formula; space group; functional; result
CrGaFeBr8; No. 5; ML-r2SCAN+U+rVV10 shifted to the HSE06 gap; real refractive index (589 nm) 2.19
Sn5Se6; C2/m; ML-DFT-r2SCAN; speed of sound (longitudinal) 3.41 km/s